TaLa on amorphous Al2O3 by ML-DFT-r2SCAN (remark: a learned potential made the glass) → unrelaxed work of separation 2.65 J/m2